Approximate values: calculated results with some random noise added.

The predicted ideal work of separation for C2/m MgMoO4(110) on P-4m2 AlGaAs2(100) [zincblende (110)], using approximate r2SCAN+rVV10, is 0.39 J m-2.
The segregation energy relative to the bulk that approximate HSE06 + spin-orbit coupling assigns to an atom of phosphorus inserted among 3 Ti and 3 Si neighbours in a void of the amorphous Ti₀.₅₀Si₀.₅₀ contact film on Si (sample no. 23, site no. 1) is -1.24 eV.
Approximate HSE06 + spin-orbit coupling predicts the ΔEv (In₀.₁₂₅Al₀.₂₅Ga₀.₆₂₅Sb relative to GaSb) for an In₀.₁₂₅Al₀.₂₅Ga₀.₆₂₅Sb/GaSb heterostructure, (001) orientation, at the in-plane lattice constant of InAs to be 0.1 eV.
Modelling the Cu host with Al solute at T = 850 K with approximate r²SCAN, one finds that the Gibbs free energy of grain boundary segregation is about -0.2 eV.
